Rough figures, taken from calculations and perturbed at random

approximate HSE06 gives La on Hf's site next to Sr on Hf's site in polar orthorhombic HfO2 a stabilization energy of the pair in La_Hf(-1) + Sr_Hf(-2) → La_Hf–Sr_Hf(-3) of -0.06 eV.